Estimated by a model fitted to DFT

{"formula": "Co(10-10) (P6_3/mmc)/BN(0001) (P6_3/mmc)", "xc": "ML-estimated r2SCAN+rVV10", "remark": "this method failed a lab check: work of separation", "interface separation energy [J/m²]": 0.5}
{"formula": "Fm-3m Pt(111) on I4/mcm W5Si3(101)", "xc": "ML-estimated r2SCAN+rVV10", "interface separation energy [J/m²]": 4.8}
{"formula": "NbPd3(101) (I4/mmm)/ZrN(100) (Fm-3m)", "xc": "ML-estimated r2SCAN+rVV10", "interface separation energy [J/m²]": 3.2}
{"formula": "HoHg(111) (Pm-3m)/MgBr2(0001) (P-3m1)", "xc": "ML-estimated r2SCAN+rVV10", "remark": "this method failed a lab check: work of separation", "interface separation energy [J/m²]": 0.6}
{"formula": "ZrS(001) (P4/nmm)/SrNbO3(101) (Pnma)", "xc": "ML-estimated r2SCAN+rVV10", "interface separation energy [J/m²]": 1.1}
{"formula": "Pm-3m TiRu(111) on P63mc ZnS(0001)B", "xc": "ML-estimated r2SCAN+rVV10", "remark": "this method failed a lab check: work of separation", "interface separation energy [J/m²]": 2.6}
{"formula": "YbSi2(10-11) (P6/mmm)/Ba2Nb5O9(001) (P4/mmm)", "xc": "ML-estimated r2SCAN+rVV10", "interface separation energy [J/m²]": 1.1}
{"formula": "Fm-3m Pd(110) on Pnnm CuSe2(001)", "xc": "ML-estimated r2SCAN+rVV10", "interface separation energy [J/m²]": 2.5}